ML-r²SCAN predicts that the (101) surface of Nb6N [Pmma] has a γ_surf of 2.6 J/m^2.
ML-r²SCAN gives the (103) surface of MgPt2Ag [I4/mmm] a γ_surf of 1.5 J/m^2.
ML-r²SCAN predicts that the (112) face of calcium nickel zinc antimonide Ca₂Ni₄ZnSb₃ [P4̄m2] has a γ_surf of 0.9 J/m^2.
ML-r2SCAN+rVV10 gives the (110) surface of NdNi2P2 [I4/mmm] a γ_surf of 1.4 J/m^2.